formula	space group	system	method	result
Zr<sub>3</sub>Cr	#194	(0001) face	an ML model of the study of adsorption in HSE06+D4 (starting from r²SCAN's structures)	energy of adsorption of OH from the D4-corrected HSE06 hybrid functional -2.57 eV
IrGa<sub>3</sub>	#11	(001) face	an ML model of the study of adsorption in HSE06 (starting from r²SCAN's structures)	ΔE_H* (HSE06) -0.20 eV
In<sub>7</sub>CrAlLa<sub>7</sub>Ba<sub>7</sub>S<sub>31</sub>	#2	(1-20) face	ML-RPBE	DFT (RPBE) adsorption energy for Cl* -0.70 eV
Tl<sub>2</sub>Pd<sub>5</sub>Y	#139	(001) face	ML-RPBE	DFT (RPBE) adsorption energy for H* 0.04 eV
Ge<sub>6</sub>N<sub>5</sub>	#12	(021) face	an ML model of the study of adsorption in HSE06 (starting from r²SCAN's structures)	ΔE_Cl* (HSE06) -0.81 eV
RhPt<sub>4</sub>Ga<sub>2</sub>La<sub>10</sub>	#62	(001) face	ML-RPBE	ΔE<sub>ads</sub>(CH<sub>3</sub>) at the RPBE level 0.33 eV
La4SnTe3	I4/mmm	(100) surface	an ML model of the study of adsorption in HSE06 (starting from r²SCAN+rVV10's structures)	ΔE_H* (HSE06) 0.13 eV
Ni<sub>3</sub>Cu<sub>7</sub>	#12	(100) face	ML-RPBE	DFT (RPBE) adsorption energy for N* 0.61 eV
La6PdTe2	P-62m	(20-21) surface	an ML model of the study of adsorption in HSE06+D4 (starting from r²SCAN's structures)	energy of adsorption of CO from the D4-corrected HSE06 hybrid functional -3.15 eV
CrB	I41/amd	(112) surface	ML-r2SCAN meta-GGA	r²SCAN ΔE<sub>ads</sub>(O) -0.96 eV
Cu<sub>3</sub>SiO<sub>3</sub>	#26	(001) face	ML-RPBE	DFT (RPBE) adsorption energy for S* 0.18 eV
Sn<sub>3</sub>V<sub>3</sub>Te<sub>15</sub>O	#223	(321) face	ML-r2SCAN meta-GGA	ΔE_OH* (r2SCAN) -0.05 eV
Na2SnTe2S	Cmc21	(221) surface	ML-r2SCAN meta-GGA	r²SCAN ΔE<sub>ads</sub>(H) 0.31 eV
Al<sub>3</sub>NiLi	#119	(112) face	an ML model of the study of adsorption in HSE06 (starting from r²SCAN's structures)	ΔE_N* (HSE06) -0.96 eV
CoMgSb<sub>6</sub>	#2	(010) face	ML-RPBE	ΔE<sub>ads</sub>(CO) at the RPBE level -0.60 eV
W<sub>6</sub>LaS<sub>8</sub>	#148	(11-20) face	ML-RPBE	ΔE<sub>ads</sub>(CO) at the RPBE level -1.13 eV